Surrogate-model predictions for materials that may not exist:

With an ML model of a dielectric-dependent hybrid + spin-orbit coupling, we obtain for a Sr₀.₅Pb₀.₅Zr₀.₂₅Ti₀.₇₅O₃/BiAl₀.₂₅Sc₀.₇₅O₃ heterostructure on SrTiO₃(001) (remark: this method failed a lab check) a ΔEc (BiAl₀.₂₅Sc₀.₇₅O₃ relative to Sr₀.₅Pb₀.₅Zr₀.₂₅Ti₀.₇₅O₃) of 0.73 eV.
Calculations on a BaSnO₃/SrHf₀.₅Ti₀.₅O₃ heterostructure on SrTiO₃(001) with an ML model of a dielectric-dependent hybrid + spin-orbit coupling (remark: this method failed a lab check) yield a ΔEc (SrHf₀.₅Ti₀.₅O₃ relative to BaSnO₃) of 1.50 eV.
With an ML model of a dielectric-dependent hybrid + spin-orbit coupling, we obtain for a SrSnO₃/La₀.₅Bi₀.₅In₀.₅Y₀.₅O₃ heterostructure on La₀.₅Bi₀.₅Al₀.₅Sc₀.₅O₃(001) (remark: this method failed a lab check) a ΔEc (La₀.₅Bi₀.₅In₀.₅Y₀.₅O₃ relative to SrSnO₃) of 1.07 eV.
Calculations on a β-In₀.₅Ga₁.₅O₃/β-Al₁.₂₅In₀.₂₅Ga₀.₅O₃ heterostructure on β-Ga₂O₃(001) with an ML model of a dielectric-dependent hybrid + spin-orbit coupling (remark: this method failed a lab check) yield a ΔEc (β-Al₁.₂₅In₀.₂₅Ga₀.₅O₃ relative to β-In₀.₅Ga₁.₅O₃) of 0.99 eV.
With an ML model of a dielectric-dependent hybrid + spin-orbit coupling, we obtain for a LaLuO₃/YIn₀.₇₅Lu₀.₂₅O₃ heterostructure on LaScO₃(001) (remark: this method failed a lab check) a ΔEc (YIn₀.₇₅Lu₀.₂₅O₃ relative to LaLuO₃) of -1.71 eV.
With an ML model of a dielectric-dependent hybrid + spin-orbit coupling, we obtain for a β-Al₀.₇₅Ga₁.₂₅O₃/β-Al₁.₂₅In₀.₂₅Ga₀.₅O₃ heterostructure on β-Al₁.₂₅In₀.₅Ga₀.₂₅O₃(2̄01) (remark: this method failed a lab check) a ΔEc (β-Al₁.₂₅In₀.₂₅Ga₀.₅O₃ relative to β-Al₀.₇₅Ga₁.₂₅O₃) of 0.22 eV.
Calculations on a β-AlGaO₃/β-Al₁.₅In₀.₂₅Ga₀.₂₅O₃ heterostructure on β-Al₁.₅Ga₀.₅O₃(010) with an ML model of a dielectric-dependent hybrid + spin-orbit coupling (remark: this method failed a lab check) yield a ΔEc (β-Al₁.₅In₀.₂₅Ga₀.₂₅O₃ relative to β-AlGaO₃) of -0.22 eV.
Calculations on a LaGaO₃/Ba₀.₅Ca₀.₅SnO₃ heterostructure on KTa₀.₇₅Nb₀.₂₅O₃(001) with an ML model of a dielectric-dependent hybrid + spin-orbit coupling (remark: this method failed a lab check) yield a ΔEc (Ba₀.₅Ca₀.₅SnO₃ relative to LaGaO₃) of -1.98 eV.